monoclinic Sr2SiS4 (P21/m)
functional: ML-r2SCAN+rVV10
largest phonon frequency in the Brillouin zone: 580 cm-1

tetragonal ordered Cd0.5Zn0.5S (I-42d)
functional: ML-r2SCAN
largest phonon frequency in the Brillouin zone: 334 cm-1